| crystal | space group | case | method | remark | result |
|---|---|---|---|---|---|
| B4COCl6 | Pnma | - | ML-r²SCAN | - | shear modulus 5 GPa |
| InAsS | Pnma, no. 62 | neutral missing In atom (v_{In}), In-rich limit | ML-r²SCAN | - | formation energy 2.8 eV |
| Cu2ZnTi2Ta2O12 | Pnnn, no. 48 | - | ML-r²SCAN | - | shear modulus 101 GPa |
| RhGa–AlGaN2(10-10) interface | - | - | ML-r²SCAN with HSE06 band edges | this method failed a lab check | electron barrier 2.0 eV |
| La4Be5Rh11O27Cl | P1, no. 1 | - | ML-r²SCAN | - | formation energy -1.9 eV per atom |
| LaYSc2Te4Rh4 | P1, no. 1 | (110) surface plane | ML-r²SCAN+rVV10 | - | ionization potential 3.8 eV |
| VBe2C2 | P63/mmc | - | ML-r²SCAN | - | plasma frequency 3.9 eV |
| AgPdCrO4 | Imma, no. 74 | - | ML-r²SCAN+U | - | bulk modulus 161 GPa |
| ZnBeS2 | Cm, no. 8 | - | ML-HSE | - | electronic permittivity 5.0 |
| Fe2IrPdAl2 | Pma2, no. 28 | - | ML-r²SCAN | - | plasma frequency 4.2 eV |
| Cu2CdGeS4 | Pmn2_1, no. 31 | - | ML-r²SCAN | - | mean electron effective mass 0.16 electron masses |
| monoclinic Nb2O5(100) covered by rhombohedral Y2C(0001) | - | - | ML-r²SCAN+rVV10 with HSE06 band edges | this method failed a lab check | electron barrier 0.3 eV |
| amorphous Si14Sb37Te31Se18 | - | - | ML-r²SCAN with HSE06's shift | a learned potential made the glass; this method failed a lab check | predicted Tauc gap 0.8 eV |
| SrCo4As24W4 | Pm, no. 6 | - | ML-HSE | - | predicted band gap 0.0 eV |
| PaTiFe4Cu2B3 | I4/mmm, no. 139 | - | ML-r²SCAN | - | predicted band gap 0.0 eV |
| amorphous 82.3TiO2·13.5WO3·4.2Nb2O5 | - | - | ML-r²SCAN+rVV10 | a learned potential made the glass | Young's modulus 99 GPa |